Ge3WN6 in Cm by ML-DFT (r2SCAN) -> Debye temperature of the mean phonon frequency 879 K
Ru2AgGe in Fm-3m by ML-DFT (r2SCAN) -> Debye temperature of the mean phonon frequency 302 K